Surrogate-model predictions

According to surrogate r2SCAN meta-GGA, Ptᵢ diffusion in C (carbon) in Fd3̄m (diamond-cubic, q = +2) has a migration barrier of 4.39 eV.
At the surrogate HSE06 hybrid DFT level, a N self-interstitial next to Al-site Be in AlN (aluminum nitride) shows a binding energy Eb for Be_Al⁰ + Nᵢ²⁺ -> (Be_Al–Nᵢ)²⁺ (energy released on pairing) of 2.51 eV.